Values estimated by a neural network for possibly hypothetical materials (not calculations):

With ML-r2SCAN+U, we obtain for Sr₂YMnO₅ (102) [P2₁/m] an ionization potential of 3.41 eV.
With ML-r2SCAN+D4, we obtain for GaB₁₅Se₁₆ [Cm] a static dielectric constant of 7.7.
With ML-r2SCAN+rVV10 with HSE06 band edges, we obtain for La₂GeI₂(0001) (R-3m) contacted by FeCo(110) (Pm-3m) (remark: this method failed a lab check) an electron barrier of -0.05 eV.
Calculations on a largely disordered MoAu/HfO₂ stack with ML-r²SCAN (remark: a learned potential made the glass) yield a unrelaxed work of separation of 1.88 J/m².